## Sr2Ge3O8 in R-3m, at 300 K
ML-DFT-r2SCAN results
lattice thermal diffusivity: 3.30 mm²/s

## K3YTa2O8 in P-3m1, #164, absolute temperature 300 K
ML-DFT-r2SCAN results
lattice thermal diffusivity: 0.63 mm²/s

## NaZn2S2Br4Cl in C2, #5, absolute temperature 300 K
ML-r²SCAN+rVV10 results
lattice thermal diffusivity: 0.337 mm²/s

## Y2CoO6 in C2/c, #15, absolute temperature 300 K
ML-r²SCAN+U results
lattice thermal diffusivity: 1.15 mm²/s

## Hf4O5N2 in I4cm, #108, absolute temperature 300 K
ML-DFT-r2SCAN results
lattice thermal diffusivity: 2.70 mm²/s

## Al8TeSe3S8 in C2, #5, absolute temperature 300 K
ML-DFT-r2SCAN results
lattice thermal diffusivity: 3.9 mm²/s

## CsLuW2O8 in P-3m1, #164, absolute temperature 300 K
ML-DFT-r2SCAN results
lattice thermal diffusivity: 0.72 mm²/s

## KMnI3 in Pnma, #62, absolute temperature 300 K
ML-r²SCAN+U+rVV10 results
lattice thermal diffusivity: 0.52 mm²/s

## La8Mg2CdTe14Se in Cc, #9, absolute temperature 300 K
ML-r²SCAN+rVV10 results
lattice thermal diffusivity: 0.55 mm²/s

## Mg3MnCr4O16 in Pc, #7, absolute temperature 300 K
ML-r²SCAN+U results
lattice thermal diffusivity: 1.23 mm²/s

## NaClO3 in P213, at 300 K
ML-DFT-r2SCAN results
lattice thermal diffusivity: 0.58 mm²/s

## Li2C2O4(OH)4 in P21/c, #14, absolute temperature 300 K
ML-r²SCAN+rVV10 results
lattice thermal diffusivity: 1.04 mm²/s

## Cs5AgPoO2 in P4/mmm, at 300 K
ML-r²SCAN+rVV10 results
lattice thermal diffusivity: 0.63 mm²/s

## Ca2BiGaSe5 in Cmc21, #36, absolute temperature 300 K
ML-r²SCAN+rVV10 results
lattice thermal diffusivity: 0.72 mm²/s

## Li3F8 in P21/c, #14, absolute temperature 300 K
ML-DFT-r2SCAN results
lattice thermal diffusivity: 0.65 mm²/s

## AlZn9CrTe6S6 in C2, #5, absolute temperature 300 K
ML-DFT-r2SCAN results
lattice thermal diffusivity: 4.8 mm²/s

## MgAlZnP3O8 in Pmm2, #25, absolute temperature 300 K
ML-r²SCAN+U results
lattice thermal diffusivity: 2.19 mm²/s

## Zn5Te4O in Imm2, #44, absolute temperature 300 K
ML-r²SCAN+rVV10 results
lattice thermal diffusivity: 2.85 mm²/s

## Ca2MnGdPO3 in P4/nmm, #129, absolute temperature 300 K
ML-DFT-r2SCAN results
lattice thermal diffusivity: 1.80 mm²/s

## Co3F8·2H2O in P-1, #2, absolute temperature 300 K
ML-r²SCAN+U results
lattice thermal diffusivity: 1.02 mm²/s

## CaPt2BaO6 in Amm2, #38, absolute temperature 300 K
ML-DFT-r2SCAN results
lattice thermal diffusivity: 5.0 mm²/s

## CdMgCr4S8 in F-43m, #216, absolute temperature 300 K
ML-DFT-r2SCAN results
lattice thermal diffusivity: 6.9 mm²/s

## Rb2Ag2HfS4 in P42/mcm, #132, absolute temperature 300 K
ML-DFT-r2SCAN results
lattice thermal diffusivity: 0.46 mm²/s

## Zn4SeS3 in P-1, at 300 K
ML-r²SCAN+rVV10 results
lattice thermal diffusivity: 8.9 mm²/s

## LaYNiSnS6 in I4/m, #87, absolute temperature 300 K
ML-r²SCAN+rVV10 results
lattice thermal diffusivity: 1.12 mm²/s

## Ba6PdS5 in C2/m, #12, absolute temperature 300 K
ML-r²SCAN+rVV10 results
lattice thermal diffusivity: 3.28 mm²/s

## BaC6Te in R3c, #161, absolute temperature 300 K
ML-DFT-r2SCAN results
lattice thermal diffusivity: 2.06 mm²/s

## C2H6RuO6As2 in P-1, #2, absolute temperature 300 K
ML-r²SCAN+rVV10 results
lattice thermal diffusivity: 1.14 mm²/s

## HfGeTe3 in P-31m, #162, absolute temperature 300 K
ML-r²SCAN+rVV10 results
lattice thermal diffusivity: 2.25 mm²/s

## Tb4Be3CdAg4Te12 in C222, #21, absolute temperature 300 K
ML-r²SCAN+rVV10 results
lattice thermal diffusivity: 0.54 mm²/s

## AlVF6 in R-3, #148, absolute temperature 300 K
ML-r²SCAN+U results
lattice thermal diffusivity: 4.4 mm²/s

## MgZnSnO4 in Imma, #74, absolute temperature 300 K
ML-r²SCAN+U results
lattice thermal diffusivity: 7.4 mm²/s